Estimates, from a fitted model

Each compound, then its ML-estimated hardness H [GPa]
V<sub>7</sub>O 5.7
SrTbCuSe3 2.24
Fe0.75Mn0.25CoSi (Pnma) 8.8
Cr<sub>2.66</sub>Rh<sub>4.75</sub>Ir<sub>0.25</sub>B<sub>2</sub> 7.2
Nd<sub>2</sub>HoNbO<sub>7</sub> 8.2
Pb<sub>0.4</sub>Sn<sub>0.4</sub>In<sub>0.2</sub>Te<sub>0.9</sub>Se<sub>0.1</sub> 0.52
Ta<sub>0.96</sub>W<sub>0.04</sub>Si 13.6
Ta<sub>1.75</sub>CrCo<sub>0.25</sub>B<sub>2</sub> 23.9
Ti7Fe6 6.4
BaB<sub>5.4</sub>Os<sub>0.6</sub> (Pm-3m, No. 221) 25.0
Al2SeO2 7.8
MgPt<sub>2</sub> (P6<sub>3</sub>/mmc, No. 194) 5.5
Tb-Pt-Ga compound TbPt₃Ga (Pm3̄m) 4.49
LuIr<sub>3</sub>C 7.4
YGa8Ni4 (I4/mmm) 7.2
DyHfIn 2.89